Within ML-r²SCAN, PbZr(BO3)2 [No. 167] (remark: without LO-TO splitting) is found to have a highest zone-center phonon frequency of 1262 cm-1.
Tin dissolved at low concentration in W [No. 223] was studied in ML-r²SCAN, where its heat of solution from its element equals 1.64 eV.
NdCoO3 [No. 62] was studied in ML-r²SCAN (remark: without LO-TO splitting), where its highest zone-center phonon frequency equals 661 cm-1.
LaHf7Mg8Pd8Pt8 [No. 166] was studied in ML-r²SCAN, where its plasma frequency equals 3.16 eV.
SbO(VO4) [No. 33] was studied in ML-r²SCAN, where its predicted band gap equals 2.58 eV.
Within an ML model of the study of a defect (r²SCAN+rVV10, against HSE06's band edges), Re on V's site in V2O5 [C2/m] (remark: further charges may be stable) is found to have a defect's formation energy in mid-gap, under the growth that favours it of -0.43 eV.
Cs3CdTe3 [No. 2] was studied in ML-HSE, where its predicted band gap equals 1.86 eV.
Within ML-r²SCAN, Sc6Ta3C6Ge2Cl (0001) [No. 194] is found to have a surface energy of 0.56 J/m2.
Within ML-r²SCAN+rVV10, bilayer La2PBr2 (remark: this method failed a lab check) is found to have a work of separation of 0.203 J/m².
Al_Mg in MgGa2O4 [No. 74] (in the growth limit that most favours this defect) was studied in ML-r²SCAN with HSE06 band edges (remark: further charges may be stable), where its formation energy with Fermi level in mid gap equals -1.42 eV.
P_Se in Cd4Se3S [No. 31] was studied in an ML model of the study of a defect (r²SCAN+rVV10, against HSE06's band edges, with one trapped carrier's self-interaction removed) (remark: further charges may be stable), where its defect's formation energy in mid-gap, under the growth that favours it equals 1.02 eV.
Within ML-GW (G₀W₀@r²SCAN), Hf3ZrBrN5 [No. 26] is found to have a predicted band gap of 2.51 eV.